Learned estimates of DFT results for known or invented materials.

[ML-DD-r2SCANH with spin-orbit coupling] monoclinic CsRbHgSbTe4 in No. 12: estimated bandgap energy = 1.13 eV